Machine-learning estimates, not calculations

compound  theory  remark  work of separation [J/m²]
hexagonal molybdenum diselenide (0001) on a cubic chromium nitride (100) substrate  ML-r²SCAN+rVV10  -  0.72
A15 Nb3Au (100) on a B2 thallium chloride (100) substrate  ML-r²SCAN+rVV10  this method failed a lab check: work of separation  1.14